# Surrogate-model predictions

compound  theory  remark  Young modulus [GPa]
amorphous Si50Al33P17 oxide  ML-r2SCAN+rVV10  a learned potential made the glass  71
glassy Ge–Sb–Te (20 at.% Ge, 23 at.% Sb and 57 at.% Te)  ML-r2SCAN+rVV10  a learned potential made the glass  23
amorphous Ca40Si30Ti30 oxynitride with 31% N  ML-r2SCAN+rVV10  a learned potential made the glass  100
glassy Al0.52Hf0.27Nb0.21Ox  ML-r2SCAN+rVV10  a learned potential made the glass  137
amorphous As69Ca31 oxynitride with 59% N  ML-r2SCAN+rVV10  a learned potential made the glass  71
glassy Sn–Ge–Te–S (12 at.% Sn, 7 at.% Ge, 36 at.% Te and 45 at.% S)  ML-r2SCAN+rVV10  a learned potential made the glass  20
glassy Zn0.57Sc0.22Si0.11Nb0.1Ox  ML-r2SCAN+rVV10  a learned potential made the glass  99
glassy Al0.6Hf0.4Ox  ML-r2SCAN+rVV10  a learned potential made the glass  156
glassy Si0.56Nb0.33Zr0.11Ox  ML-r2SCAN+rVV10  a learned potential made the glass  62
amorphous Al73Si21Hf6 oxide  ML-r2SCAN+rVV10  a learned potential made the glass  135
glassy Ge0.47B0.44Hf0.09Ox  ML-r2SCAN+rVV10  a learned potential made the glass  43
glassy Al0.68B0.18Ge0.1Si0.04Ox  ML-r2SCAN+rVV10  a learned potential made the glass  127
amorphous Al33Se41Te26  ML-r2SCAN+rVV10  a learned potential made the glass  28
melt-quenched amorphous Co–B–P (65 at.% Co, 23 at.% B and 12 at.% P)  ML-DFT (r2SCAN)  a learned potential made the glass; the modulus is about 15% above a fully relaxed glass's  191
glassy La-Si-O-N (cation ratio La:Si = 51:49, N/(N+O) = 0.46)  ML-r2SCAN+rVV10  a learned potential made the glass  97
glassy Ta0.63Ti0.24Si0.13Ox  ML-r2SCAN+rVV10  a learned potential made the glass  91